Machine-learning estimates, not calculations

Task: estimate the estimated HSE result for Si_O–Cu_i in low quartz (SiO2).
Answer: binding energy (positive if they attract) (Fermi level at the conduction band's bottom) 0.75 eV

Task: estimate the surrogate HSE result for Mg_Cd–Cr_i in CdTe.
Answer: binding energy (positive if they attract) (Fermi level at mid-gap) 0.14 eV

Q: What does surrogate HSE give for Au on Si's site next to S on C's site in 4H-SiC (P63mc) (remark: shallow levels aren't counted)?
A: The transition level above valence band (0/-1) is 2.04 eV.

Q: What does ML-estimated HSE give for migration of the selenium interstitial in zinc-blende BN (q=0)?
A: The migration barrier is 2.55 eV.

Q: What does ML-estimated HSE give for C on O's site next to Li on Al's site in α-Al2O3 (R-3c) (remark: shallow levels aren't counted)?
A: The transition level above valence band (-2/-3) is 5.17 eV.

Q: What does ML-predicted r²SCAN give for migration of the silver interstitial in GaAs (q=+2)?
A: The migration barrier is 0.44 eV.

Task: estimate the ML-predicted HSE result for Be on Al's site next to interstitial vanadium (V, which isn't a vacancy) in wurtzite AlN (P63mc).
Answer: binding energy (positive if they attract) (Be_Al(-1) + vanadium_i(+1) → Be_Al–vanadium_i(0)) 1.4 eV

Task: estimate the ML-estimated HSE result for Ba_Hf–C_O in o-HfO2 (Pca21).
Answer: binding energy (positive if they attract) (Ba_Hf(-2) + C_O(+2) → Ba_Hf–C_O(0)) 2.03 eV